Read every value below as a machine-learned estimate of what the stated method would give, not as a calculation or measurement. Some random noise has been added.

Checked the estimated r2SCAN interfacial segregation energy (energy at the preferred interface site, taking the semiconductor interior as zero) for O at an interstitial site at the plane of contact between Cr and Ge(001) (remark: an idealized interface) and got -1.3 eV.
In estimated r2SCAN, the segregation energy per dopant atom associated with Gd5Si3 on Ge(111) with an extra Ti atom between lattice sites at the interface (remark: an idealized interface) is -3.5 eV.
For a system consisting of a substitutional Bi atom located at the Ge(001)/ZrN (rock salt) boundary (remark: an idealized interface), the estimated r2SCAN segregation energy (final minus initial energy as the dopant leaves the semiconductor interior for the best interface site) is about -2.1 eV.
Note on an interface between NbGe2 (CrSi2 type) and Si(110) containing a single In atom replacing Si (remark: an idealized interface): segregation energy (dopant energy at the best interface site minus that inside the semiconductor) with estimated r2SCAN is -1.1 eV.
